Estimates for ideal, clean interfaces

hexagonal WC(112̄0) on a tetragonal ThOTe(001) substrate | surrogate r2SCAN+rVV10 (remark: this method failed a lab check: work of separation) | work of separation: 0.98 J/m²
cubic K(100) on a monoclinic GdTaO₄(001) substrate | surrogate r2SCAN+rVV10 (remark: this method failed a lab check: work of separation) | work of separation: 0.79 J/m²
P-6m2 ZrTe(10-10) on F-43m HoNiSb(110) | surrogate r2SCAN+rVV10 (remark: this method failed a lab check: work of separation) | work of separation: 1.01 J/m²
cubic LaMg₃(110) on a cubic LiBr(110) substrate | surrogate r2SCAN+rVV10 (remark: this method failed a lab check: work of separation) | work of separation: 0.48 J/m²
cubic Na(110) on a hexagonal Tl(101̄1) substrate | surrogate r2SCAN+rVV10 | work of separation: 0.82 J/m²
cubic RuAl(110) on a cubic NdSe(100) substrate | surrogate r2SCAN+rVV10 | work of separation: 2.37 J/m²
Pm-3m TaIr3(100) on Pm-3m ScF3(110) | surrogate r2SCAN+rVV10 (remark: this method failed a lab check: work of separation) | work of separation: 1.46 J/m²
cubic HfC(100) on a tetragonal V₈N(100) substrate | surrogate r2SCAN+rVV10 | work of separation: 4.02 J/m²
cubic YMg(100) on a tetragonal Ba₂SnO₄(001) substrate | surrogate r2SCAN+rVV10 (remark: this method failed a lab check: work of separation) | work of separation: 1.33 J/m²
tetragonal XeF₂(101) on a cubic PtAs₂(110) substrate | surrogate r2SCAN+rVV10 | work of separation: 0.69 J/m²
hexagonal LiO(101̄2) on a cubic YNiSb(110) substrate | surrogate r2SCAN+rVV10 | work of separation: 3.82 J/m²
cubic InTe(110) on a tetragonal La₂O₂Te(103) substrate | surrogate r2SCAN+rVV10 (remark: this method failed a lab check: work of separation) | work of separation: 0.59 J/m²
tetragonal MnIr(112) on an orthorhombic Sb₂S₃(101) substrate | surrogate r2SCAN+rVV10 (remark: this method failed a lab check: work of separation) | work of separation: 2.22 J/m²
hexagonal Zr₅Al₃C(101̄0) on an orthorhombic SiS₂(010) substrate | surrogate r2SCAN+rVV10 (remark: this method failed a lab check: work of separation) | work of separation: 1.61 J/m²
hexagonal WB₂(0001) on a cubic ZrB₁₂(110) substrate | surrogate r2SCAN+rVV10 | work of separation: 5.18 J/m²
Pnma Ca3AsN(110) on Cmcm BaPdS2(010) | surrogate r2SCAN+rVV10 | work of separation: 0.91 J/m²
Al-terminated Nb₂AlC(0001) (211 MAX type) with a Co(0001) overlayer | surrogate r2SCAN+rVV10 (remark: this method has passed no lab check, and failed one on pairs that react) | work of separation: 3.96 J/m²
cubic YB₁₂(111) on a tetragonal NbTe₄(111) substrate | surrogate r2SCAN+rVV10 | work of separation: 1.54 J/m²
tetragonal YSi₂(103) on a cubic TiN(100) substrate | surrogate r2SCAN+rVV10 | work of separation: 1.13 J/m²
R-3m CdCl2(0001) on P42/mnm SnO2(101) | surrogate r2SCAN+rVV10 | work of separation: 0.26 J/m²
tetragonal CuInSe₂(101) on a cubic Na₂Te(110) substrate | surrogate r2SCAN+rVV10 | work of separation: 0.55 J/m²
SiO₂(100) (rutile structure) with a Nb(110) overlayer | surrogate r2SCAN+rVV10 (remark: this method failed a lab check: a work of adhesion's change between two substrates) | work of separation: 1.26 J/m²
C2/m Ga4GeO8(20-1) on I4/mmm Sm2O2Te(103) | surrogate r2SCAN+rVV10 | work of separation: 0.9 J/m²
R-3m CuRhO2(10-14) on Fm-3m MgO(100) | surrogate r2SCAN+rVV10 | work of separation: 0.92 J/m²
rhombohedral BiI₃(0001) on a trigonal ZrS₂(0001) substrate | surrogate r2SCAN+rVV10 | work of separation: 0.21 J/m²
Cu3Au(111) on Sr-ended SrZrO3(010) (orthorhombic perovskite structure) | surrogate r2SCAN+rVV10 (remark: this method failed a lab check: a work of adhesion's change between two substrates) | work of separation: 0.95 J/m²
W(100) (Im3̄m) on a hexagonal TaSi₂(0001) substrate | surrogate r2SCAN+rVV10 | work of separation: 5.18 J/m²
cubic Au(110) on an orthorhombic NdScO₃(100) substrate | surrogate r2SCAN+rVV10 (remark: this method failed a lab check: work of separation) | work of separation: 1.15 J/m²
cubic Pt(100) on a hexagonal CaP(101̄0) substrate | surrogate r2SCAN+rVV10 (remark: this method failed a lab check: work of separation) | work of separation: 3.38 J/m²
orthorhombic Ti₉Se₂(100) on a tetragonal CaWO₄(112) substrate | surrogate r2SCAN+rVV10 (remark: this method failed a lab check: work of separation) | work of separation: 2.15 J/m²
tetragonal Ta₃B₂(110) on a cubic Na(110) substrate | surrogate r2SCAN+rVV10 | work of separation: 1.56 J/m²
cubic CuI(110) on a cubic Li₃NbO₄(110) substrate | surrogate r2SCAN+rVV10 | work of separation: 0.44 J/m²